Calculated results with some random noise added

approximate HSE06 gives the V_O defect directly beside the Sr_Hf substitutional defect in polar orthorhombic HfO2 [Pca21] (remark: the host may rearrange around Sr_Hf–v_O(+2)) a ε(+2/0) referenced to the valence band edge of 0.69 eV. approximate HSE06 gives C on Ga's site next to In on Ga's site in wurtzite GaN [P63mc] a ε(+2/+1) referenced to the valence band edge of 0.67 eV. approximate HSE06 gives a complex of germanium substituting for silicon and interstitial hydrogen in α-quartz SiO2 a neutral binding energy of 0.71 eV. approximate HSE06 gives Hf at an Al site next to substitutional Hf on the Al sublattice in wurtzite AlN a transition level above valence band (+1/0) of 5.07 eV. approximate HSE06 gives the 1NN complex of Mg at a site normally held by Hf with N on the O sublattice in HfZrO4 [Pc] (an ordered alloy) a +3/+2 thermodynamic level (from VBM) of 1.06 eV. approximate HSE06 predicts that a B atom occupying a Si site paired with Ga substituting for Si in diamond cubic Si has a ε(0/-1) − E_V of 0.37 eV. approximate HSE06 predicts that a complex of a Ga atom occupying a Sn site and a vacant O site in rutile SnO2 [P42/mnm] has a binding energy at E_F = mid-gap of 1.38 eV. approximate HSE06 predicts that B on the Ge sublattice and a vacancy on the Ge sublattice side by side in zinc-blende SiGe (an ordered alloy) (remark: B_Ge–v_Ge(+1) can rearrange into a lower defect; B_Ge–v_Ge(0) can rearrange into a lower defect; at or just beyond a band edge in HSE06) has a +1/0 transition level relative to the CBM (downward) of 1.21 eV. approximate HSE06 gives a C_N substitution beside a Be_B substitution in hexagonal BN a binding energy with the Fermi level at the conduction band's bottom of -1.99 eV. approximate HSE06 predicts that Mg on the Zr sublattice as a nearest neighbour of the Mg_Zr substitutional defect in monoclinic ZrO2 [P21/c] (remark: the host may rearrange around Mg_Zr–Mg_Zr(0)) has a fixed-charge binding energy for Mg_Zr(0) + Mg_Zr(0) → Mg_Zr–Mg_Zr(0) of 1.28 eV. approximate HSE06 gives interstitial arsenic diffusion in C [Fd-3m] (diamond-cubic, charge +1, unpaired electrons: 2) (remark: If the spin changes on the way, to 0 unpaired electrons, the barrier in r2SCAN could be as low as 7.98 eV; If the spin changes on the way, to 0 unpaired electrons, the barrier in HSE06 could be as low as 7.86 eV) a migration enthalpy (in all three dimensions) of 8.45 eV. approximate HSE06 gives substitutional Hf on the Al sublattice beside Ga in place of one Al atom in θ-Al2O3 a binding energy when E_F lies at the valence band's top of -0.01 eV. approximate HSE06 predicts that Li substituting for Mg beside a Ga atom occupying a Mg site in rock-salt MgO has a pair binding energy (Ga_Mg(+1) + Li_Mg(-1) → Ga_Mg–Li_Mg(0)) of 0.74 eV.